Rough figures, taken from calculations and perturbed at random.

Going by approximate r2SCAN+rVV10 with HSE06 band edges, the p-type Schottky barrier height for a TaN(10-10) (P-62m)/cubic KMnF3(111) Schottky contact (remark: this method failed a lab check: a barrier's change between two metals on one substrate) should be about 2.9 eV.
The approximate HSE06 + SOC number for the ΔE_seg (bulk reference) of Al_Si at the a-Ti0.50Si0.50/Si contact (sample 6, plane 1, site 3, neighbours: 4 Ti, 2 Si) is about -1.11 eV.
Evaluating the trap level E_t − E_v (2−/0) for a nearest-neighbor F_O–F_O pair in alpha-Al2O3 (R-3c, #167) with approximate r²SCAN gives 6.8 eV.
[approximate HSE] The E_mig for 3D diffusion for Cu_i diffusion in zinc blende BN (F-43m, #216, q = +1) is 0.9 eV.
Result for Bi on Ga2AsP(001) (remark: this method failed a lab check: a barrier's change between two contacts on one III–V crystal; this method failed a lab check: a barrier's change between two nitrides or other such compounds on Si or Ge), approximate r2SCAN with HSE06 band edges level, n-type Schottky barrier height: 0.61 eV.
Approximate PBE0 pairing energy for Ga_In^{×} + Sn_In^{•} -> (Ga_In–Sn_In)^{•} (positive means attraction) for a nearest-neighbor Ga_In–Sn_In pair in c-In2O3: 0.16 eV.
With the approximate HSE functional, the pairing energy for neutral pair from neutral constituents (positive means attraction) for Mg on Al's site next to Zr on Al's site in wurtzite AlN (P63mc) works out to about 4.57 eV.
As for H as an interstitial at the interface of In0.5Al0.5As on In0.5Ga0.5As(001) (1.44×10¹⁴ per cm²), the ΔE_seg (In0.5Ga0.5As bulk → interface) with approximate HSE comes out at 0.13 eV.
